Surrogate-model predictions for possibly hypothetical materials:

ML-r2SCAN+U predicts that AgCu4P3O12 in P-1 has a G of 43.6 GPa.
ML-r2SCAN+rVV10 with HSE06 band edges gives the Ni (111)/single-layer arsenene junction (remark: this method failed a lab check) an n-type Schottky barrier of 0.86 eV.
ML-r2SCAN+rVV10 with HSE06 band edges gives a Pnma LaFeO3 (100)/R-3m NaLuS2 (10-14) heterostructure, fit 2 a valence-band offset (film minus the substrate) of -1.37 eV.
ML-r2SCAN+rVV10 predicts that bilayer NiWSO6 (remark: this method failed a lab check) has a work of separation W_sep of 0.430 J m-2.
ML-r2SCAN+rVV10 gives P6_3/mmc C (0001) on top of R-3m TlBiS2 (0001) (remark: this method failed a lab check) a W_sep of 0.23 J m-2.
an ML model of the study of adsorption in HSE06 (starting from r2SCAN's structures) gives the PbPdNd2 (100) surface in I4/mcm, no. 140 a hybrid-DFT (HSE06) adsorption energy for *N of -1.41 eV.
ML-r2SCAN meta-GGA gives the Rh3Ta34Se10S6 (001) surface in P4_2/mmc, no. 131 a specific surface energy of 0.15 J m-2.
ML-HSE06 + spin-orbit coupling predicts that InGaP (In content 62.5%)/AlAsP (P content 87.5%) on a (001) GaAs substrate (remark: this method failed a lab check) has a valence-band offset (first layer minus the second layer) of 0.41 eV.
ML-r2SCAN+U+rVV10 predicts that Ti16HI3Br7Cl21 in Pmn2_1, no. 31 has an electron band mass of 17.8 m₀.
ML-r2SCAN meta-GGA predicts that a Sr/InGaP2 (110) Schottky junction has an interfacial energy of -2.23 J m-2.
ML-r2SCAN meta-GGA gives amorphous SiO2/HfO2 with an oxide layer of 75% Rb and 25% P (remark: a learned potential made the glass; this method failed a lab check; the HfO2 is largely crystalline) a shift in threshold voltage of -1.677 V.
ML-r2SCAN meta-GGA gives a Rh2P/AlAs (110) Schottky junction an interfacial energy of 0.90 J m-2.